Estimates, from a fitted model

// Mn0.98Mg0.01Zn0.01C0.9Ba0.1O3: ML-estimated C33 is 129 GPa